Estimated by a model fitted to DFT

[surrogate HSE06] antiferrodistortive TiSrO3, defect pair of a Sr vacancy and Cl in an interstitial position (remark: shallow levels aren't counted): acceptor level (0/-) above E_v = 0.64 eV
[surrogate HSE06] ordered Hf0.5Zr0.5O2 in Pc, #7, defect pair of I replacing O and a Zr vacancy, an ordered alloy (remark: shallow levels aren't counted): transition level (3+/+) above E_v = 1.47 eV
[estimated HSE06] monoclinic ZrO2, defect pair of Ga replacing Zr and a Zr vacancy (remark: shallow levels aren't counted): acceptor level (0/-) above E_v = 1.14 eV
[estimated HSE06] zinc-blende Si0.5Ge0.5, defect pair of Be replacing Ge and Mg replacing Ge, an ordered alloy: complex binding energy (energy released on pairing) for neutral pair from neutral constituents = 0.61 eV
[surrogate r²SCAN] La2O3 in P-3m1, S migration by the interstitial mechanism, hexagonal, charge 0: migration barrier = 0.91 eV
[estimated HSE06] o-HfO2 in Pca2_1, #29, defect pair of Ta replacing Hf and Te replacing O (remark: shallow levels aren't counted): transition level (7+/5+) above E_v = 0.59 eV
[ML-predicted HSE06] beta-Ga2O3 in C2/m, Y on Ga's site next to interstitial O: complex binding energy (energy released on pairing) for (Y_Ga–O_i)′′ from Y_Ga^× + O_i′′ = 1.04 eV
[ML-estimated HSE06] beta-Si3N4 in P6_3/m, #176, defect pair of As replacing N and Fe replacing Si: complex binding energy (energy released on pairing) for E_F at midgap = 0.51 eV
[ML-estimated HSE06] rutile SnO2, defect pair of Sr replacing Sn and Te replacing O (remark: shallow levels aren't counted): transition level (2+/0) above E_v = 1.68 eV
[estimated HSE06] Ge, defect pair of a substitutional Pd impurity and F in an interstitial position: complex binding energy (energy released on pairing) for (Pd_Ge–F_i)^• from Pd_Ge^× + F_i^• = 0.55 eV
[ML-HSE06] θ-Al2O3, defect pair of Br replacing O and N replacing O: complex binding energy (energy released on pairing) for E_F at the CBM = 0.03 eV
[surrogate r²SCAN] GaSb in F-43m, Co migration by the interstitial mechanism, zinc-blende, charge +1: migration barrier = 0.51 eV
[surrogate HSE06] GaP, defect pair of C replacing P and Cu in an interstitial position: complex binding energy (energy released on pairing) for E_F at the VBM = 0.71 eV
[ML-HSE06] wurtzite AlN in P63mc, Si on N's site next to interstitial Ni: complex binding energy (energy released on pairing) for (Si_N–Ni_i)′ from Si_N′ + Ni_i^× = 0.76 eV
[ML-estimated HSE06] α-SnO in P4/nmm, #129, defect pair of N replacing O and N replacing O: complex binding energy (energy released on pairing) for (N_O–N_O)^× from N_O′ + N_O′ + 2 h⁺ = 0.56 eV
[estimated HSE06] BN in F-43m, Lu on B's site next to Sc on B's site: complex binding energy (energy released on pairing) for E_F at the VBM = 0.73 eV
[surrogate HSE06] c-BAs, defect pair of Cu replacing B and Ni in an interstitial position (remark: shallow levels aren't counted): double acceptor level (-/2-) above E_v = 1.3 eV
[ML-HSE06] 3C-SiC in F-43m, #216, defect pair of B replacing Si and N in an interstitial position (remark: shallow levels aren't counted): acceptor level (0/-) above E_v = 2.06 eV
[surrogate HSE06] AlLaO3 in R-3c, #167, diffusion of interstitial N, rhombohedral, singly positive: migration barrier = 1.9 eV
[estimated HSE06] In2O3 in Ia-3, #206, diffusion of interstitial N, bixbyite, singly negative: migration barrier = 1.96 eV
[surrogate HSE06] low quartz (SiO2), defect pair of F replacing O and a native O interstitial: complex binding energy (energy released on pairing) for (F_O–O_i)^× from F_O^• + O_i′ = 3.35 eV
[surrogate HSE06] ZnO, defect pair of Cd replacing Zn and a native O interstitial: complex binding energy (energy released on pairing) for neutral pair from neutral constituents = -0.01 eV
[surrogate r²SCAN] C in Fd-3m, Cr migration by the interstitial mechanism, diamond-cubic, charge +1: migration barrier = 1.96 eV
[ML-predicted HSE06] MgO, defect pair of Re replacing Mg and Zn replacing Mg (remark: shallow levels aren't counted): triple donor level (3+/2+) above E_v = 2.12 eV